According to ML-r2SCAN meta-GGA, a neutral O monovacancy in CsUO<sub>2</sub>(NO<sub>3</sub>)<sub>3</sub> (No. 167) (under oxygen-rich conditions) has a change in total magnetic moment of -0.01 μ_B.
At the ML-r²SCAN+rVV10 level, a neutral Ta monovacancy in Ta<sub>2</sub>CSe<sub>2</sub> (No. 164) (under tantalum-rich conditions) shows a change in total magnetic moment of 0.00 μ_B.
According to ML-r2SCAN meta-GGA, a neutral B monovacancy in Sr<sub>3</sub>Zr<sub>2</sub>B<sub>6</sub>O<sub>16</sub> (No. 2) (under boron-rich conditions) has a change in total magnetic moment of 0.99 μ_B.
According to ML-r2SCAN meta-GGA, a neutral S monovacancy in Sb<sub>2</sub>AsS (No. 194) (under sulfur-rich conditions) has a change in total magnetic moment of 0.00 μ_B.
According to ML-r2SCAN meta-GGA, a neutral Nb monovacancy in NbN<sub>2</sub> (No. 15) (under niobium-rich conditions) has a change in total magnetic moment of 0.59 μ_B.
At the ML-r2SCAN meta-GGA level, a neutral Sc monovacancy in Cu<sub>2</sub>Sc<sub>2</sub>O<sub>5</sub> (No. 33) (under scandium-rich conditions) shows a change in total magnetic moment of 1.08 μ_B.
According to ML-r2SCAN meta-GGA, a neutral Zr monovacancy in ScHf<sub>2</sub>ZrN<sub>4</sub> (No. 10) (under zirconium-rich conditions) has a change in total magnetic moment of 0.00 μ_B.
At the ML-r2SCAN meta-GGA level, a neutral O monovacancy in Ba<sub>2</sub>Pa<sub>2</sub>O<sub>7</sub> (No. 227) (under oxygen-rich conditions) shows a change in total magnetic moment of 0.03 μ_B.
According to ML-r2SCAN meta-GGA, a neutral As vacancy in Zr2CoAs2 (P-3m1) (As-rich) has a change in total magnetic moment of 0.05 μ_B.
At the ML-r2SCAN meta-GGA level, a neutral N monovacancy in K<sub>3</sub>Ti<sub>8</sub>O<sub>8</sub>N<sub>4</sub> (No. 164) (under nitrogen-rich conditions) shows a change in total magnetic moment of 0.01 μ_B.
At the ML-r2SCAN meta-GGA level, a neutral Tl monovacancy in Tl<sub>6</sub>Th<sub>6</sub>HCl<sub>18</sub> (No. 1) (under thallium-rich conditions) shows a change in total magnetic moment of 0.37 μ_B.
At the ML-r²SCAN+rVV10 level, a neutral Pb monovacancy in PbS (No. 63) (under lead-rich conditions) shows a change in total magnetic moment of 0.00 μ_B.
At the ML-r2SCAN meta-GGA level, a neutral Ge monovacancy in Ba<sub>2</sub>ScAl<sub>9</sub>Ga<sub>2</sub>Ge (No. 115) (under germanium-rich conditions) shows a change in total magnetic moment of 0.00 μ_B.
At the ML-r2SCAN meta-GGA level, a neutral O monovacancy in (VO)<sub>2</sub>(GeO<sub>3</sub>)<sub>3</sub> (No. 14) (under oxygen-rich conditions) shows a change in total magnetic moment of 0.58 μ_B.
At the ML-r²SCAN+U level, a neutral As monovacancy in Ca<sub>6</sub>Fe<sub>4</sub>Sb<sub>3</sub>AsO<sub>22</sub> (No. 6) (under arsenic-rich conditions) shows a change in total magnetic moment of 1.04 μ_B.
At the ML-r2SCAN meta-GGA level, a neutral Sr vacancy in SrZr(BO3)2 (R-3) (Sr-rich) shows a change in total magnetic moment of 1.82 μ_B.